Estimated by a model fitted to DFT

Compound & Functional & Remark & Work of separation [J m-2] \\
\hline
cubic Ag(110) on top of trigonal Zr₅Te₆(101̄1) & surrogate r²SCAN+rVV10 & - & 1.1 \\
tetragonal NbIr(100) on top of hexagonal YCu₅(0001) & surrogate r²SCAN+rVV10 & - & 4.1 \\
cubic SnTe(110) on top of hexagonal Na₃As(0001) & surrogate r²SCAN+rVV10 & - & 0.7 \\
Pm-3m Ca3BiN(100) on R-3c Ga2O3(10-11) & surrogate r²SCAN+rVV10 & - & 2.3 \\
P63/mmc Ti2GaN(10-10) on Fm-3m Cu(110) & surrogate r²SCAN+rVV10 & - & 2 \\
cubic V(100) on top of orthorhombic BaTiO₃(100) & surrogate r²SCAN+rVV10 & this method failed a lab check: work of separation & 3.2 \\
hexagonal TlInS₂(0001) on top of orthorhombic BaZnOS(001) & surrogate r²SCAN+rVV10 & - & 0.5 \\
I222 Ag2BaSnSe4(001) on I41/a SrWO4(101) & surrogate r²SCAN+rVV10 & - & 0.4 \\